Rough figures, taken from calculations and perturbed at random

When N on O's site next to S on O's site in β-Ga2O3 (space group C2/m) is calculated with approximate DFT-HSE06, the binding energy E$_b$ (positive if bound) for N$_\text{O}$ (q = -1) + S$_\text{O}$ (q = 0) → (N$_\text{O}$-S$_\text{O}$) (q = -1) is -0.12 eV.

When the O-Nb pair (O$_\text{i}$–Nb$_\text{Zr}$) in m-zirconia is calculated with approximate DFT-HSE06, the binding energy E$_b$ (positive if bound) for Nb$_\text{Zr}$ (q = 0) + O$_\text{i}$ (q = -2) → (Nb$_\text{Zr}$-O$_\text{i}$) (q = -2) is -0.07 eV.

When Ga on Si's site next to interstitial Li in α-quartz SiO2 (space group P3221) is calculated with approximate DFT-HSE06 (remark: Ga_Si–Li_i can rearrange into a lower defect), the binding energy E$_b$ (positive if bound) for E$_F$ at midgap is 1.62 eV.

We ran approximate DFT-HSE06 on Ga on Al's site next to Si on Al's site in theta-Al2O3 (space group C2/m) and found that its binding energy E$_b$ (positive if bound) for E$_F$ at the VBM is 0.1 eV.

We ran approximate DFT-HSE06 on the Li-In pair (Li$_\text{i}$–In$_\text{Hf}$) in monoclinic hafnium oxide (space group P2$_1$/c, No. 14) and found that its binding energy E$_b$ (positive if bound) for In$_\text{Hf}$ (q = 0) + Li$_\text{i}$ (q = +1) → (In$_\text{Hf}$-Li$_\text{i}$) (q = +1) is 0.07 eV.

We ran approximate DFT-HSE06 on Be on Ga's site next to Ge on Ga's site in wurtzite GaN (space group P63mc) and found that its binding energy E$_b$ (positive if bound) for E$_F$ at midgap is 0.17 eV.

We ran approximate DFT-HSE06 on the vacancy-O pair (V$_\text{N}$–O$_\text{N}$) in aluminum nitride and found that its binding energy E$_b$ (positive if bound) for E$_F$ at the CBM is 0.98 eV.

When As on Si's site next to a vacancy of C in 4H-SiC (space group P63mc) is calculated with approximate DFT-HSE06, the binding energy E$_b$ (positive if bound) for As$_\text{Si}$ (q = +1) + V$_\text{C}$ (q = -2) → (As$_\text{Si}$-V$_\text{C}$) (q = -1) is 2.86 eV.

We ran approximate DFT-HSE06 on the vacancy-Si pair (V$_\text{N}$–Si$_\text{B}$) in h-boron nitride and found that its binding energy E$_b$ (positive if bound) for Si$_\text{B}$ (q = +1) + V$_\text{N}$ (q = 0) → (Si$_\text{B}$-V$_\text{N}$) (q = +1) is 2.42 eV.

We ran approximate DFT-HSE06 on the Ti-Al pair (Ti$_\text{Hf}$–Al$_\text{Hf}$) in HZO (space group Pc, No. 7) (ordered alloy phase) (remark: Al_Hf–Ti_Hf can rearrange into a lower defect) and found that its binding energy E$_b$ (positive if bound) for neutral defects is 0.77 eV.

We ran approximate DFT-HSE06 on Si on N's site next to a vacancy of N in beta-Si3N4 (space group P63/m) and found that its binding energy E$_b$ (positive if bound) for Si$_\text{N}$ (q = +1) + V$_\text{N}$ (q = -1) → (Si$_\text{N}$-V$_\text{N}$) (q = 0) is 2.68 eV.

When Li on Zn's site next to a vacancy of Se in zinc-blende ZnSe (space group F-43m) is calculated with approximate DFT-HSE06, the binding energy E$_b$ (positive if bound) for Li$_\text{Zn}$ (q = -1) + V$_\text{Se}$ (q = +2) → (Li$_\text{Zn}$-V$_\text{Se}$) (q = +1) is 1.52 eV.